Estimated by a model fitted to DFT

estimated r²SCAN+rVV10 predicts that Al3Sc(111) on RuB2(210) (ruthenium diboride structure) (remark: this method has passed no lab check, and failed one on pairs that react) has a work of separation of 3.07 J/m².

estimated r²SCAN+rVV10 predicts that hexagonal Ti2InN(10-10)/cubic LaSb(100) has a work of separation of 1.08 J/m².

estimated r²SCAN+rVV10 predicts that Pm-3m NbIr3(110) on Pm-3m MgAg(110) has a work of separation of 3.8 J/m².

estimated r²SCAN+rVV10 predicts that cubic ZnGa2O4(100)/orthorhombic Ba2PdF6(100) has a work of separation of 2.06 J/m².

estimated r²SCAN+rVV10 gives cubic FeSi(100)/tetragonal Ba2CaWO6(110) a work of separation of 2.16 J/m².

estimated r²SCAN+rVV10 predicts that P21/c Pd7Se2(001) on P42/mnm ZnF2(100) (remark: this method failed a lab check: work of separation) has a work of separation of 0.5 J/m².

estimated r²SCAN+rVV10 predicts that orthorhombic LaRh(001)/cubic YPt3(110) has a work of separation of 3.98 J/m².

estimated r²SCAN+rVV10 predicts that hcp Er(0001)/orthorhombic CoGe2(110) has a work of separation of 3.61 J/m².

estimated r²SCAN+rVV10 gives D88 Ti5Si3(10-10)/rhombohedral RbLuSe2(0001) (remark: this method failed a lab check: work of separation) a work of separation of 0.45 J/m².

estimated r²SCAN+rVV10 gives Fm-3m Rh(100) on Pm-3m RuAl(100) a work of separation of 4.95 J/m².

estimated r²SCAN+rVV10 predicts that Mg(0001) bonded to Zr-terminated CaZrO3(010) (remark: this method failed a lab check: a work of adhesion's change between two substrates) has a work of separation of 0.97 J/m².

estimated r²SCAN+rVV10 predicts that tetragonal WSi2(001)/rhombohedral Y2C(10-14) has a work of separation of 3.2 J/m².

estimated r²SCAN+rVV10 predicts that α2-Ti3Al(20-21)/cubic CoGa(110) has a work of separation of 4.06 J/m².

estimated r²SCAN+rVV10 predicts that Pm-3m Ni3Ge(110) on Fd-3m C(111) (remark: this method failed a lab check: work of separation) has a work of separation of 4.86 J/m².

estimated r²SCAN+rVV10 predicts that C2/m Nb6C5(110) on Cmc21 Bi2GeO5(100) (remark: this method failed a lab check: work of separation) has a work of separation of 2.57 J/m².

estimated r²SCAN+rVV10 gives tetragonal SrTiN2(001)/tetragonal SnO(001) a work of separation of 0.52 J/m².